Neural-network predictions for real and hypothetical materials.

- Ru4PrGe4 (space group #86), (120) surface plane: ML-r2SCAN work function Φ 4.3 eV
- NbIn5Al (space group P-62m), (30-32) surface: ML-RPBE RPBE adsorption energy of N -0.6 eV
- ThNiSn(100) (F-43m)/Ge(100) (Fd-3m), coincidence cell 2: ML-r2SCAN+rVV10 with HSE06 band edges valence band offset E_v(ThNiSn) − E_v(Ge) -0.3 eV
- TaScMgCN2 (space group #156), (01-12) surface plane: ML-r2SCAN surface energy γ 1.4 J/m2
- Ag4La (space group #139): ML-r2SCAN G-modulus 14 GPa
- C24H24MnN6Sb4 (space group P-1): ML-r2SCAN+rVV10 average electron effective mass 3 mₑ
- Sr2CuB2O6 (space group #12): ML-GW (G0W0 from r2SCAN) predicted E_gap 3.7 eV
- BaAg2Al (space group P63/mmc), (0001) surface: an ML model of the study of adsorption in HSE06+D4 (starting from r2SCAN's structures) HSE06-D4 adsorption energy of CO -1.2 eV